Estimates, from a fitted model

For each compound: ML-estimated lattice constant a [Å]; ML-estimated heat conductivity [W/m·K]; ML-estimated atomic volume Ω [Å³]
P63mc Ir4InMn: 5.529 10.4 15.3
P4/nmm BaNi<sub>2</sub>Ga<sub>2</sub>: 4.433 14.2 21
I41md Ce2In2SnGe: 4.865 1.34 27
P-62m Fe0.85Ni1.15Si: 6.55 4.89 11.3
F-43m K<sub>6</sub>AsClO<sub>5</sub>: 10.07 1.25 21
P-421m N2H12HgBr4O2: 8.21 0.81 13.4
R-3 CaMn<sub>3</sub>H<sub>6</sub>O<sub>10</sub>: 8.20 2.16 8.7
R3m Br<sub>2</sub>FeNiSb<sub>2</sub>: 7.51 1.21 23
Pm-3m CsBaF3: 4.828 1.55 23
R-3 Li<sub>6</sub>SeO<sub>6</sub>: 8.09 3.01 9.7
I41md CeAlSi0.26Ge0.74: 4.401 2.30 22
I4/mmm YFeNiGe<sub>2</sub>: 4.048 12.7 16.2
P-62m PrAgGe: 6.86 1.77 22
I-4m2 Mn<sub>2</sub>NiGe: 5.140 7.7 12.6
R-3m Cu3NiH6I2O6: 6.259 2.02 12.2
P6<sub>5</sub> KRbMoP<sub>2</sub>O<sub>9</sub>: 8.38 1.78 15.5